Machine-learning estimates, not calculations

| Formula | Functional | Remark | Work of separation [J/m²] |
|---|---|---|---|
| Ta₂N(112̄1̄) [P3̄1m] on AlB₂(101̄1) [P6/mmm] | surrogate r2SCAN+rVV10 | - | 3.54 |
| Ti₂GaN(0001) [P6₃/mmc] on BeTe(111)B [F4̄3m] | surrogate r2SCAN+rVV10 | this method failed a lab check: work of separation | 2.42 |
| Ta₂Ni(110) [I4/mcm] on RbPrSe₂(0001) [R3̄m] | surrogate r2SCAN+rVV10 | this method failed a lab check: work of separation | 0.57 |
| Pnnm NiSb2(010) on C2/m Zn2V2O7(021) | surrogate r2SCAN+rVV10 | this method failed a lab check: work of separation | 0.73 |
| Au(111) [Fm3̄m] on IrSi(101) [Pnma] | surrogate r2SCAN+rVV10 | - | 2.26 |
| K₂Se(110) [Fm3̄m] on K₃OI(110) [Pm3̄m] | surrogate r2SCAN+rVV10 | - | 0.26 |
| Fe₂B(001) [I4/mcm] on SrCO₃(101) [Pnma] | surrogate r2SCAN+rVV10 | this method failed a lab check: work of separation | 0.68 |
| Fm-3m TbAs(100) on Fm-3m Co2MnGa(110) | surrogate r2SCAN+rVV10 | - | 2.14 |